Estimates, from a fitted model

For each compound: ML-estimated lattice thermal conductivity [W/(m K)]; ML-estimated formation enthalpy [eV per atom]; ML-estimated Young's modulus [GPa]; ML-estimated bulk modulus [GPa]
copper potassium lead telluride (Cu$_{0.7}$K$_{0.3}$PbTe$_{2}$) 0.60 -0.36 34.6 32
OCoSi 16.4 -1.3 268 170
Cd$_{9}$P$_{2}$S$_{12}$Te$_{3}$Tl$_{2}$ 0.83 -0.56 39.6 35
SmRu2B2 11.7 -0.54 178 170
La0.09Pr0.81Fe4Sb12 1.24 -0.22 135 90
As4Se10 1.30 -0.08 24.8 14
CeAg0.81Cu0.3Te2 (cerium silver copper telluride) [#129] 0.79 -1.1 54 47
NiS$_{4}$V$_{2}$ 4.91 -0.9 123 90
Cu$_{3}$PS$_{1.84}$Se$_{2.16}$ 2.18 -0.28 82 80
CsNi2O3 4.83 -1.3 62 54
europium cadmium antimonide (Eu$_{2}$CdSb$_{2}$) 0.55 -1.0 60 41
NiPdLi$_{6}$ intermetallic 3.84 -0.14 34.3 35
iron vanadium antimonide (Fe$_{0.47}$V$_{0.53}$Sb$_{2}$) 2.46 -0.12 136 100
Nd$_{0.85}$Fe$_{4}$Sb$_{11.3}$P$_{0.7}$ 1.29 -0.22 139 90
GeSTe [P$\bar{3}$m1] 2.15 -0.25 31.6 22
Hg2In [I4/mmm] 0.84 -0.06 17.9 42
Nb$_{0.85}$Co$_{0.98}$SbIr$_{0.02}$ 4.28 -0.36 190 150
Ca9ErIn3As10 1.15 -1.1 73 52
BaBiOSe 1.00 -1.7 56 45
nickel antimonide (NiSb$_{3}$) 3.68 -0.17 105 90
Ge$_{4}$PbTe$_{7}$ 0.66 -0.18 32.2 29
PdPt$_{3}$ intermetallic 6.6 -0.01 173 260
GeNi$_{2}$Te$_{4}$Zn 3.00 -0.30 54 49
ruthenium nickel sulfide (Ru$_{0.9}$Ni$_{0.1}$S$_{1.96}$) 16.6 -0.65 269 180
Cr$_{0.45}$As$_{1.55}$S$_{3}$ 2.11 -0.33 37.8 20
Ag$_{2}$MgPdS$_{5}$Si 0.83 -0.70 49.1 57
GeSb$_{2}$Zn 7.3 -0.08 72 57
Mg3In6Ga4S18 4.11 -1.0 56 48
silver selenide (AgSe) 0.62 -0.10 29.9 41
niobium nickel palladium antimonide (Nb$_{0.86}$Ni$_{0.6}$Pd$_{0.4}$Sb) 3.32 -0.40 137 130
cesium indium bismuth telluride (CsIn$_{0.2}$Bi$_{0.8}$Te$_{2}$) 0.358 -0.67 28.1 19
TiIn3 [Fm-3m] 3.95 -0.18 116 77